Neural-network predictions:

We ran ML-r²SCAN on ZrO(C2O4) (zirconyl oxalate) [P2] and found that its hole mass is 2.44 m_e.
We ran ML-r²SCAN on Bi1 H2 O6 Y1 [R-3] and found that its hole mass is 2.94 m_e.
When AlOF (aluminium oxyfluoride) [P21/c] is calculated with ML-r²SCAN, the hole mass is 4.1 m_e.
When Ag2 S2 Sr1 [R-3m] is calculated with ML-r²SCAN, the hole mass is 0.82 m_e.